Rough figures, taken from calculations and perturbed at random.

For a system consisting of 1L-ZrS$_2$ in contact with Cu(111), the approximate r2SCAN+rVV10 unrelaxed work of separation is about 1.8 J/m².
The predicted unrelaxed work of separation for 1L-WSi$_2$N$_4$ in contact with Ag(100), using approximate r2SCAN+rVV10, is about 0.17 J/m².
Method: approximate r2SCAN; property: unrelaxed work of separation; structure: the crystalline Pd$_3$Al/a-ZrO$_2$ interface, with 7 interfacial O atoms per nm² (remark: a learned potential made the glass); value: 4.01 J/m².
Evaluating the unrelaxed work of separation for the Sc$_3$Ru/a-SiO$_2$ interface (remark: a learned potential made the glass) with approximate r2SCAN gives 3.68 J/m².
The approximate r2SCAN+rVV10 prediction for the unrelaxed work of separation of 1L-SnS in contact with Fe(110) (remark: the sheet didn't stay whole) is about 2.86 J/m².
Method: approximate r2SCAN; property: unrelaxed work of separation; structure: Ti3Si on amorphous HfSiO4 (remark: a learned potential made the glass); value: 2.9 J/m².
The value we adopt for the approximate r2SCAN unrelaxed work of separation of the crystalline HfTi/a-ZrO$_2$ interface, with 2 interfacial O atoms per nm² (remark: a learned potential made the glass) is about 4.05 J/m².
Going by approximate r2SCAN+rVV10, the unrelaxed work of separation for 1L-antimonene in contact with IrO$_2$(110) (remark: the sheet didn't stay whole) should be 2.2 J/m².
Next is crystalline TaZrC2 on amorphous Al2O3 (remark: a learned potential made the glass), where approximate r2SCAN puts the unrelaxed work of separation at about 1.24 J/m².
The unrelaxed work of separation obtained with approximate r2SCAN for the crystalline HfC/a-Al$_2$O$_3$ interface (remark: a learned potential made the glass) is about 1.06 J/m².
In the case of 1L-Bi$_2$Se$_3$ in contact with Sn(101), the unrelaxed work of separation from approximate r2SCAN+rVV10 is 0.8 J/m².
The unrelaxed work of separation for the largely disordered Be$_3$W/a-ZrO$_2$ interface (remark: a learned potential made the glass), according to approximate r2SCAN, is about 3.25 J/m².
The unrelaxed work of separation that approximate r2SCAN+rVV10 assigns to 1L-WSSe (S side down) in contact with Ni(100) is about 1.41 J/m².
